Machine-learning estimates for known or invented materials (not first-principles results):

We ran an ML model of the study of a defect (r²SCAN+rVV10, against HSE06's band edges) on interstitial H in Al2BiP [I-42d] (remark: further charges may be stable) and found that its mid-gap defect formation energy in the most favourable chemical-potential limit is 1.52 eV.